compound & symmetry & theory & result \\
\hline
(10-17) Ba2La6Ca3 surface & R-3m, no. 166 & ML-DFT-r2SCAN & work function 2.77 eV \\
GaAl26P27 & F-43m & ML-r²SCANh & electronic permittivity 7.12 \\